# Properties predicted by machine learning for real and hypothetical materials

[ML-r²SCAN] Be2SbCl (space group I-42d): effective mass (holes) = 0.65 m_0
[ML-r²SCAN+rVV10] BaHoCuTe3 (space group #63): effective mass (holes) = 0.46 m_0
[ML-r²SCAN] Li4Be3(AsO4)3Br (space group #60): effective mass (holes) = 12.2 m_0
[ML-r²SCAN+rVV10] InAl2BiSb2 (space group #186): effective mass (holes) = 0.33 m_0
[ML-r²SCAN+rVV10] ordered Ba2PBr0.5Cl0.5 (space group #10): effective mass (holes) = 4.6 m_0
[ML-r²SCAN] KBaScPoO6 (space group #82): effective mass (holes) = 2.63 m_0
[ML-r²SCAN+rVV10] Mn3(TiO3)(SeO3)(OH)2 (space group #9): effective mass (holes) = 12.4 m_0
[ML-r²SCAN] CaPdO(AsO4) (space group #2): effective mass (holes) = 2.45 m_0
[ML-r²SCAN+rVV10] Rb2ScHfO3N (space group Pmm2): effective mass (holes) = 1.21 m_0
[ML-r²SCAN+rVV10] MnBa2Cl6·6H2O (space group #12): effective mass (holes) = 12.5 m_0
[ML-r²SCAN] ordered AgIn0.5Al0.5O2 (space group #2): effective mass (holes) = 1.86 m_0
[ML-r²SCAN] K4Sr6Ti2HgPbO16 (space group P3): effective mass (holes) = 11.2 m_0
[ML-r²SCAN+U] TbCrMoO6 (space group #1): effective mass (holes) = 7.4 m_0
[ML-r²SCAN] Y2BiGaO7 (space group #74): effective mass (holes) = 1.68 m_0
[ML-r²SCAN] C15H13NO3 (space group P-1): effective mass (holes) = 9.2 m_0
[ML-r²SCAN+U] RbSrCr2O8 (space group #2): effective mass (holes) = 11.8 m_0